Estimates, from a fitted model

Columns: ML-estimated band gap [eV]; ML-estimated modulus of rigidity [GPa]
FeZn2Li3P3, 1.13, 39.4
Sr2CdTeS1.5O4.5, 2.84, 24.9
hexagonal ReCs2H9 (P-62m, hexagonal), 5.07, 6.3
In0.34Sb1.66Te0.15, 0.37, 19.1
Ba3Y0.01Sc0.99RhO6 (R-3c), 2.48, 55
NaInSe1.25O0.75, 2.49, 19.2
Li2Cd3(TeO3)4, 4.01, 19.8
Al0.73Ga0.27As (F-43m), 2.18, 43.5
CuLuTeO, 2.01, 31.5
Ag2MnGe0.75Ti0.25Se4, 1.41, 14.4
Mg2Sn0.3Si0.7Se4, 2.27, 22.8
orthorhombic InGdSr2Se5 (Cmc2_1, orthorhombic), 2.27, 23.2
GaCs3Te3, 2.39, 6.6
AlAg5S4, 1.80, 14.8
Lu2EuTe4, 1.18, 22.4
Bi3S2ClO11, 3.86, 27.3